| compound | space group | theory | CBM effective mass [mₑ] |
|---|---|---|---|
| Al$_{13}$In$_3$Se$_{21}$ | Cm, monoclinic | ML-r²SCAN | 1.51 |
| MnGd$_{15}$Ca$_8$O$_{32}$ | C2/m, monoclinic | ML-r²SCAN | 10.3 |